Machine-learning estimates, not calculations

At the ML-HSE06 level, a Na–Zr defect pair (Na_La–Zr_Al) in rhombohedral lanthanum aluminum oxide shows a pair binding energy (Na_La^{0} + Zr_Al^{+1} ⇌ (Na_La–Zr_Al)^{+1}, positive = bound) of 0.26 eV.
At the surrogate HSE06 level, B on Hf's site next to B on Hf's site in HfO2 (space group Pca21) shows a pair binding energy (B_Hf^{-2} + B_Hf^{-2} ⇌ (B_Hf–B_Hf)^{-4}, positive = bound) of 0.77 eV.